Estimates for ideal, clean interfaces

Q: What does surrogate r2SCAN+rVV10 give for Fm-3m SnTe(111) on Fm-3m K2O(111)?
A: The work of separation is 1.09 J/m2.